Estimates, from a fitted model

# ML-estimated bulk modulus [GPa]; ML-estimated shear modulus G [GPa]; ML-estimated volume per atom [Å³]; ML-estimated enthalpy of formation [eV/at.]
Hf0.16Mo0.84B2 is 276 201 8.86 -0.50
CrCuPO5 is 106 59 10.75 -2.1
Nb9.64Sb3.36 is 176 84 18.24 -0.35
GaS2 is 30.2 19.4 22.4 -0.74
Cr7Ge is 166 115 12.04 -0.05
S2C2 is 4.15 2.69 24.1 0.37
WO2F is 101 67 13.62 -2.3
RhGe4 is 115 56 17.27 -0.24